At the ML-r2SCAN+rVV10 level, double-layer KRe<sub>2</sub>O<sub>4</sub>H<sub>7</sub> (remark: this method failed a lab check) shows a work of separation of 0.45 J/m².